Values estimated by a neural network for possibly hypothetical materials (not simulated directly).

ML-r2SCAN+rVV10 run on glassy GeTeSe (atomic ratio Ge:Te:Se = 2:24:74) (remark: a learned potential made the glass) finished: formation energy = 0.1 eV atom⁻¹